ML-r2SCAN+U gives a neutral O monovacancy (V_O) in orthorhombic Zr3O8 (space group No. 55) (O-rich) a formation energy of 0.06 eV.
ML-r2SCAN meta-GGA predicts that a neutral N monovacancy (V_N) in orthorhombic Sc2Ti5MoN8 (space group No. 71) (N-rich) has a formation energy of 1.71 eV.
ML-r2SCAN+rVV10 gives monoclinic Y6Ge2AsTe3 (space group No. 12) a plasma frequency of 2.98 eV.
ML-r2SCAN meta-GGA predicts that benitoite-type KMgP3O9 has a formation energy of -2.54 eV per atom.
ML-r2SCAN+rVV10 gives rhombohedral Sc2Ag3Sb3 (space group No. 166) a formation energy of -0.45 eV per atom.
ML-r2SCAN meta-GGA gives monoclinic YAl3Sn8Au8 (space group No. 8) an estimated band gap of 0.00 eV.
ML-r2SCAN+rVV10 gives amorphous 39.9In2O3-40.6ZnO-19.6SiO2 (mol%) (remark: a learned potential made the glass) a density of 5.95 g/cm³.
ML-HSE06 hybrid DFT gives monoclinic KMgAl2SbTe3 (space group No. 8) an estimated band gap of 1.95 eV.
ML-HSEsol predicts that rhombohedral Mg3Al4C4S (space group No. 166) has an estimated band gap of 2.18 eV.
ML-r2SCAN with HSE06's shift gives a-Ga0.73Al0.27O0.543N0.638 (remark: a learned potential made the glass; this method failed a lab check) an estimated Tauc gap of 2.94 eV.
ML-r2SCAN+rVV10 predicts that single-layer phosphorene/Ir(111) has a unrelaxed work of separation of 3.42 J/m².
an ML model of a dielectric-dependent hybrid + SOC predicts that the β-Al0.25In0.25Ga1.5O3/β-In0.5Al0.5GaO3 heterojunction, pseudomorphic on β-Al0.75Ga1.25O3(001) (remark: this method failed a lab check) has an electron barrier from the first layer into the second of -0.07 eV.